Approximate values: calculated results with some random noise added.

With exchange and correlation described by approximate hybrid DFT (HSE06), the metastable transition level above valence band (0/-1) for a Ti monovacancy in anatase (TiO2) (remark: the host may rearrange around v_Ti(0)) is about 2.02 eV.
Applied to C on O's site next to C on O's site in monoclinic ZrO2 (P21/c) (remark: a level of C_O–C_O may be missing), approximate DFT (r2SCAN) gives the metastable transition level above valence band (+3/+2) as 0.10 eV.
The entry for F on O's site next to interstitial H in HfZrO4 (Pc, an ordered alloy) records the approximate hybrid DFT (HSE06) metastable transition level above valence band (+1/0) as 2.6 eV.
For the metastable transition level above valence band (-2/-3) of the H-Sr pair (H(i)–Sr(Hf)) in monoclinic ZrHfO4 (Pc, ordered alloy), approximate DFT (r2SCAN) yields about 1.6 eV.
For Sr at the Hf position in orthorhombic HfO2 (Pca21), the metastable transition level above valence band (0/-1) at the approximate PBE0 level of theory is about 1.7 eV.
Next is the Li-S pair (Li(i)–S(O)) in monoclinic HfO2 (P21/c) (remark: a level of S_O–Li_i may be missing), where approximate DFT (r2SCAN) puts the metastable transition level above valence band (+3/+2) at about 1.44 eV.
For the vacancy-Sn pair (V(As)–Sn(Ga)) in cubic GaAs (remark: Sn_Ga–v_As can rearrange into a lower defect), the metastable transition level above valence band (+1/0) at the approximate DFT (r2SCAN) level of theory is about 0.12 eV.
The entry for the W-C pair (W(In)–C(O)) in bixbyite In2O3 (Ia-3) (remark: a level of C_O–W_In may be missing) records the approximate DFT (r2SCAN) metastable transition level above valence band (+3/+2) as 1.30 eV.
For W on Hf's site next to a vacancy of Zr in HfZrO4 (Pc, an ordered alloy) (remark: some electrons of W_Hf–v_Zr(-7) may be the host's own; W_Hf–v_Zr(-7) may not be converged; a level of W_Hf–v_Zr may be missing), the approximate hybrid DFT (HSE06) metastable transition level above valence band (-6/-7) is about 5.2 eV.
Our approximate hybrid DFT (HSE06) estimate of the metastable transition level above valence band (0/-1) for the Sc-La pair (Sc(Hf)–La(Hf)) in monoclinic ZrHfO4 (Pc, ordered alloy) (remark: the host may rearrange around La_Hf–Sc_Hf(0)) is about 1.5 eV.
Within approximate hybrid DFT (HSE06), the metastable transition level above valence band (+5/+4) for the vacancy-N pair (V(O)–N(O)) in rutile SnO2 (P42/mnm) comes to about -0.35 eV.
